Formula & Symmetry & Method & Formation energy [eV per atom] \\
\hline
ZrTa$_{6}$Ti$_{2}$Cu$_{9}$Bi$_{3}$O$_{33}$ & P2$_{1}$/c & ML-r²SCAN+U & -2.2 \\
Rb$_{5}$Cr$_{5}$WS$_{13}$ & C2/m & ML-r²SCAN & -1.2 \\